Properties predicted by machine learning for known or invented materials (not simulated directly)

formula  space group  system  theory  remark  result
single-layer GeS contacted by ZrTe2  -  -  ML-r2SCAN+rVV10  -  unrelaxed work of separation 0.28 J/m²
Ti2GeSi  Amm2  neutral vacant germanium site (Va_{Ge}), Ge-rich  ML-DFT-r2SCAN  -  formation energy 2.16 eV
bilayer PbS  -  -  ML-r2SCAN+rVV10  this method failed a lab check  work of separation 0.388 J/m²
single-layer MoTe2 contacted by Nb2CS2  -  -  ML-r2SCAN+rVV10  -  unrelaxed work of separation 0.36 J/m²